In addition, the ML-estimated shear modulus of Sc2Si is 54 GPa.